Surrogate-model predictions for real and hypothetical materials (not simulated directly)

ZnTe (P42/mmc), (001) surface; ML-r2SCAN+rVV10; ionization energy 5.37 eV
hexagonal ZnInSbTe(101̄0) (P6̄2c); ML-r2SCAN+rVV10; ionization energy 4.92 eV
hexagonal Be(IO₃)₃(101̄0) (P6₃); ML-r2SCAN meta-GGA; ionization energy 7.97 eV
triclinic BaNdHoMgO₅(011̄) (P1̄); ML-r2SCAN+rVV10 (remark: 4f levels left out); ionization energy 4.86 eV